monolayer MoTe2 on Zn(10-10) was studied in ML-r2SCAN+rVV10 with HSE06 band edges (remark: this method failed a lab check), where its electron barrier equals 0.61 eV.

the WSi2N4 monolayer/PdTe2 interface was studied in ML-r2SCAN+rVV10 with HSE06 band edges (remark: this method failed a lab check), where its electron barrier equals 1.73 eV.

the Bi2Te3 monolayer/W(110) interface was studied in ML-r2SCAN+rVV10 with HSE06 band edges (remark: this method failed a lab check), where its electron barrier equals -0.61 eV.

Within ML-r2SCAN+rVV10 with HSE06 band edges, monolayer PbI2 on Ir(100) (remark: this method failed a lab check) is found to have an electron barrier of 1.03 eV.

Within ML-r2SCAN+rVV10 with HSE06 band edges, the Sb2Te3 monolayer/Bi(01-12) interface (remark: this method failed a lab check) is found to have an electron barrier of -0.15 eV.

the BiOCl monolayer/Re(10-10) interface was studied in ML-r2SCAN+rVV10 with HSE06 band edges (remark: this method failed a lab check), where its electron barrier equals -0.33 eV.

the Bi2Te3 monolayer/Ni(110) interface was studied in ML-r2SCAN+rVV10 with HSE06 band edges (remark: this method failed a lab check), where its electron barrier equals -0.62 eV.

monolayer SnSe on Mo(111) was studied in ML-r2SCAN+rVV10 with HSE06 band edges (remark: this method failed a lab check), where its electron barrier equals 0.62 eV.

the SnSe2 monolayer/Bi(01-12) interface was studied in ML-r2SCAN+rVV10 with HSE06 band edges (remark: this method failed a lab check), where its electron barrier equals 0.12 eV.

Within ML-r2SCAN+rVV10 with HSE06 band edges, the GaS monolayer/Tl(10-10) interface (remark: this method failed a lab check) is found to have an electron barrier of 0.36 eV.

Within ML-r2SCAN+rVV10 with HSE06 band edges, monolayer MoSSe (Se side down) on ZrSiTe (remark: this method failed a lab check) is found to have an electron barrier of 1.32 eV.

Within ML-r2SCAN+rVV10 with HSE06 band edges, the arsenene monolayer/Pd(100) interface (remark: this method failed a lab check) is found to have an electron barrier of 0.98 eV.

the Bi2Se3 monolayer/Mg(0001) interface was studied in ML-r2SCAN+rVV10 with HSE06 band edges (remark: this method failed a lab check), where its electron barrier equals -0.87 eV.

the WS2 monolayer/Ag(110) interface was studied in ML-r2SCAN+rVV10 with HSE06 band edges (remark: this method failed a lab check), where its electron barrier equals 0.39 eV.

Within ML-r2SCAN+rVV10 with HSE06 band edges, the BiOBr monolayer/Sb(0001) interface (remark: this method failed a lab check) is found to have an electron barrier of -0.19 eV.

the PdS2 monolayer/As(01-12) interface was studied in ML-r2SCAN+rVV10 with HSE06 band edges (remark: this method failed a lab check), where its electron barrier equals 0.58 eV.